Estimates, from a fitted model

As for Cs₀.₉₄Eu₀.₀₆, its ML-estimated elastic stiffness constant C12 is 1.96 GPa. We take the ML-estimated second-order elastic constant C12 of Mo5GeB2 to be 160 GPa. So the ML-estimated elastic constant C12 of LaMnNi is 23.2 GPa. The room-temperature ML-estimated second-order elastic constant C12 of Co2O3 is 163 GPa.